Learned estimates of DFT results for real and hypothetical materials (not first-principles results).

Calculations on HfBiSe4 (I41md, tetragonal) with ML-r²SCAN yield an E_coh of 3.95 eV/atom. Calculations on YPtTi (P63/mmc, hexagonal) with ML-r²SCAN yield a Poisson's ratio of 0.346. With ML-r²SCAN, we obtain for NaGe4 (I4/mmm, tetragonal) a bulk modulus B of 49 GPa. With ML-r²SCAN, we obtain for Sr16Ti6IrTaO32 (P-1) (at 300 K) a median mean free path of heat carriers of 13.2 nm. Calculations on GaCd2LiS4 (Cm, monoclinic) with ML-HSE06 yield an estimated smallest direct gap including spin–orbit coupling (SOC) of 2.44 eV. Calculations on Pd3Fe27Sr2Ba (Cm, monoclinic) with ML-r²SCAN yield a DOS(E_F) of 0.70 per eV per atom. With ML-r²SCAN, we obtain for Ho5Mn3V9Ge10Os10 (R-3m, rhombohedral) (remark: 4f moments left out) a width of the magnon spectrum of 203 meV. With ML-r²SCAN, we obtain for KSc2Ta7C9 (P4/mmm) a reflectivity at 450 nm of 35.1 %. Calculations on Zn3AcSi2 (C2/m, monoclinic) with ML-r²SCAN yield an interband ε_2 at 0.5 eV of 52. With ML-r²SCAN, we obtain for Mo6NaSb2 (I4/mmm, tetragonal) an interband ε_2 at 1.25 eV of 24.7. Calculations on MnSrF4 (I41/a, tetragonal) with ML-r2SCAN+U and HSE06 yield an infrared intensity I_IR of the strongest IR-active phonon of 502 km/mol. Calculations on Al3Ti13TaB18 (P21, monoclinic) with ML-r²SCAN yield a ⟨ε_2^inter⟩ (800–2500 nm) of 32.9.